Properties predicted by machine learning for materials that may not exist (not calculations):

Mn2NbZn16Pt8 in I4/mmm by ML-r2SCAN meta-GGA -> dip reflectance 50.3 %
Zr6CoGe2Ru7 in Fm-3m by ML-r2SCAN meta-GGA -> dip reflectance 49.3 %